Machine-learning estimates, not calculations

## rutile titanium dioxide [P4_2/mnm, tetragonal], arsenic on the oxygen site adjacent to the potassium interstitial
ML-estimated HSE06 results
binding energy (positive if they attract) (Fermi level at mid-gap): -0.06 eV

## h-boron nitride [P6_3/mmc, hexagonal], nitrogen on the boron site adjacent to strontium on the boron site
ML-estimated HSE06 results
binding energy (positive if they attract) (N_B(0) + Sr_B(-1) → N_B–Sr_B(-1)): 1.57 eV

## gallium arsenide, beryllium on the gallium site adjacent to titanium on the gallium site
ML-estimated HSE06 results
binding energy (positive if they attract) (Be_Ga(-1) + Ti_Ga(0) → Be_Ga–Ti_Ga(-1)): 0.02 eV

## 4H-silicon carbide, beryllium on the silicon site adjacent to antimony on the carbon site
ML-estimated HSE06 results
binding energy (positive if they attract) (Be_Si(0) + Sb_C(+1) → Be_Si–Sb_C(+1)): 2.77 eV

## cubic indium oxide, tellurium on the oxygen site adjacent to the copper interstitial
ML-HSE06 results
binding energy (positive if they attract) (Fermi level at mid-gap): 0.38 eV

## silicon, substitutional carbon adjacent to substitutional palladium
ML-predicted HSE06 results
binding energy (positive if they attract) (C_Si(0) + Pd_Si(0) → C_Si–Pd_Si(0)): 0.62 eV

## 2H-tungsten diselenide, niobium on the tungsten site adjacent to silicon on the selenium site
ML-predicted HSE06 results
binding energy (positive if they attract) (Nb_W(-1) + Si_Se(0) → Nb_W–Si_Se(-1)): -0.11 eV

## 2H-molybdenum disulfide [P6_3/mmc, hexagonal], tin on the molybdenum site adjacent to the fluorine interstitial
surrogate HSE06 results
binding energy (positive if they attract) (Sn_Mo(-1) + F_i(-1) → Sn_Mo–F_i(-2)): -0.25 eV

## ordered Hf0.5Zr0.5O2 [Pc, monoclinic], cadmium on the hafnium site adjacent to tantalum on the hafnium site, long-range-ordered alloy
ML-HSE06 results
binding energy (positive if they attract) (Fermi level at the conduction band's bottom): -0.77 eV

## α-quartz silica, calcium on the silicon site adjacent to nitrogen on the oxygen site
ML-HSE06 results
binding energy (positive if they attract) (between neutral defects): 2.66 eV

## m-hafnium oxide, yttrium on the hafnium site adjacent to an oxygen interstitial
ML-predicted HSE06 results
binding energy (positive if they attract) (Y_Hf(-1) + O_i(+1) → Y_Hf–O_i(0)): 0.64 eV

## germanium, substitutional palladium adjacent to the oxygen interstitial
ML-predicted HSE06 results
binding energy (positive if they attract) (between neutral defects): 0.54 eV